ML estimates for known or invented materials (not simulated directly)

K2ZnGeTe2Se2 [C2], (100) surface / ML-r2SCAN+rVV10 / ionization energy 5.35 eV
LiTlO [Pmmn] / ML-r2SCAN+U+rVV10 / bulk modulus 33.5 GPa